Estimates, from a fitted model

ML-estimated highest optical phonon frequency [cm^-1]
CsTiCl$_3$ (cesium trichlorotitanate(III)) = 335
Mn$_2$Mg$_3$Sr$_6$Na$_2$F$_{24}$ = 526
Bi$_2$Te$_{1.38}$Se$_{1.62}$ = 158
AsO (arsenic monoxide) = 715
Na2PtF6 = 616
BiSZr = 315
InO$_3$Yb = 628
Cr$_2$MgSe$_4$ [Fd$\bar{3}$m, cubic] = 313
Ge$_{0.97}$Zn$_{0.03}$ = 296
KInTe$_2$O$_8$ = 845
CrAgAs$_2$S$_6$ = 450
Zn$_3$ScO = 373
Nb$_2$O = 503
CrCuAs$_2$S$_6$ = 450
TlH$_3$NF$_3$ = 2487
ZrGeO = 439
TiCuF6 = 690
YbRu$_4$Sb$_{12}$ = 243
Na2C1.97Co0.03O4 = 1651
BeSe$_{0.7}$O$_{0.3}$ = 694
La$_{1.6}$Eu$_{0.4}$As$_4$O$_{13}$ = 935
Fe$_{0.04}$Sr$_{0.96}$Ru$_2$O$_4$ = 668
Cs$_3$NaSiO$_4$ = 893
MnCoMgO$_4$ = 670
KHoP4O12 = 1241
Cs3PS4 = 595
Li2Co2AgAsF14 = 723